A fitted model's guesses for known or invented materials (not simulated directly).

ML-r²SCAN+rVV10 run on trigonal CsRbB2Br8 (space group P-3, no. 147) finished: effective mass of holes = 5.7 m_0
ML-HSE06 with spin-orbit coupling where it matters, averaged at 300 K run on monoclinic K2ScPuTe4 (space group P2/m, no. 10) finished: average effective mass of holes with the HSE06 hybrid functional = 0.60 m_0
ML-r2SCAN meta-GGA run on monoclinic Li3NbO4(OH)2 (space group P21/m, no. 11) finished: effective mass of holes = 6.4 m_0
ML-r2SCAN meta-GGA run on orthorhombic CaMgZr2N4 (space group Cmcm, no. 63) finished: effective mass of holes = 0.96 m_0
ML-r2SCAN meta-GGA run on K9La3Si12O32F2 (space group P-1) finished: effective mass of holes = 22.8 m_0
ML-r²SCAN+rVV10 run on monoclinic Cs2Te2S (space group P21, no. 4) finished: effective mass of holes = 2.24 m_0
ML-r2SCAN meta-GGA run on hexagonal Sr2(NO3)(OH)3 (space group P-62m, no. 189) finished: effective mass of holes = 4.2 m_0
ML-r2SCAN meta-GGA run on orthorhombic Rb6Te3S4O8 (space group Pbam, no. 55) finished: effective mass of holes = 4.5 m_0